Estimates, from a fitted model

Columns: ML-estimated static dielectric constant ε(0); ML-estimated formation enthalpy [eV/atom]; ML-estimated room-temperature thermal conductivity [W/(cm K)]; ML-estimated highest Γ-point phonon frequency [cm-1]; ML-estimated coefficient of linear thermal expansion [ppm/K]
SrTa8Eu4O25 = 38.2, -3.29, 0.025, 847, 6.0
Sr3Ti4CaO12 = 357, -3.46, 0.038, 769, 10.9
YCeO3 = 21.0, -3.89, 0.032, 535, 9.6
Sr2CaO2Br2 (space group No. 139) = 10.5, -2.96, 0.018, 441, 19.2
CsMg0.06W1.94O6 = 27.1, -2.29, 0.020, 999, 10.8
BrCl5 = 3.63, -0.14, 0.010, 485, 47.2
NaTa0.64Nb0.36Se3 = 26.8, -0.98, 0.0067, 287, 20.2
Cs4PClO8 = 7.0, -1.79, 0.0061, 1142, 38.3